Rough figures, taken from calculations and perturbed at random

We ran approximate HSE06 hybrid DFT on the H–Sr complex (H_i–Sr_Zr) in monoclinic O2Zr and found that its complex binding energy (Sr_Zr^-2 + H_i^+1 ⇌ (Sr_Zr–H_i)^-1, isolated defects minus complex) is 0.65 eV.
When Ca on Al's site next to Hf on Al's site in α-Al2O3 (R-3c) is calculated with approximate HSE06 hybrid DFT, the complex binding energy (Fermi energy at mid-gap, isolated defects minus complex) is 0.66 eV.
When the S–Mg complex (S_O–Mg_Hf) in baddeleyite-type HfO2 is calculated with approximate HSE06 hybrid DFT (remark: Mg_Hf–S_O(+4) may not be converged), the complex binding energy (Mg_Hf^0 + S_O^+4 ⇌ (Mg_Hf–S_O)^+4, isolated defects minus complex) is 4.18 eV.
When the Na–Pt complex (Na_i–Pt_Si) in diamond cubic Si is calculated with approximate HSE06 hybrid DFT, the complex binding energy (Pt_Si^-1 + Na_i^+1 + e⁻ ⇌ (Pt_Si–Na_i)^-1, isolated defects minus complex) is 1.02 eV.
We ran approximate HSE06 hybrid DFT on the F–Be complex (F_O–Be_Ga) in monoclinic Ga2O3 and found that its complex binding energy (neutral defects, isolated defects minus complex) is 4.2 eV.
When F on O's site next to a vacancy of O in α-SnO (P4/nmm) is calculated with approximate HSE06 hybrid DFT, the complex binding energy (neutral defects, isolated defects minus complex) is -0.45 eV.
When the N–S complex (N_i–S_N) in wurtzite AlN (P63mc) is calculated with approximate HSE06 hybrid DFT, the complex binding energy (S_N^+1 + N_i^0 ⇌ (S_N–N_i)^+1, isolated defects minus complex) is -0.47 eV.
We ran approximate HSE06 hybrid DFT on the Mg–B complex (Mg_Si–B_C) in 4H-CSi (P63mc) (remark: B_C–Mg_Si can rearrange into a lower defect) and found that its complex binding energy (neutral defects, isolated defects minus complex) is 0.91 eV.
We ran approximate HSE06 hybrid DFT on the H–vacancy complex (H_i–Vac_Si) in β-N4Si3 (remark: v_Si can rearrange into a lower defect) and found that its complex binding energy (Fermi energy at mid-gap, isolated defects minus complex) is 4.31 eV.
We ran approximate HSE06 hybrid DFT on Be on In's site next to N on P's site in zinc-blende InP (F-43m) and found that its complex binding energy (Be_In^-1 + N_P^0 + 3 h⁺ ⇌ (Be_In–N_P)^+2, isolated defects minus complex) is 0.84 eV.
When the Na–Mg complex (Na_i–Mg_Si) in alpha-quartz O2Si (P3221) is calculated with approximate HSE06 hybrid DFT (remark: the host may rearrange around Na_i(-1)), the complex binding energy (Fermi energy at the conduction band edge, isolated defects minus complex) is 0.31 eV.
When La on Zr's site next to a vacancy of O in HfZrO4 (Pc) (an ordered alloy) is calculated with approximate HSE06 hybrid DFT, the complex binding energy (La_Zr^-1 + Vac_O^+2 ⇌ (La_Zr–Vac_O)^+1, isolated defects minus complex) is 1.18 eV.